Estimated by a model fitted to DFT

Crystal  Case  Theory  Binding energy when E_F lies at the host's own trapped hole's level [eV]
monoclinic HfO2  Al atom occupying a Hf site paired with a Fe_i interstitial  estimated HSE06  0.96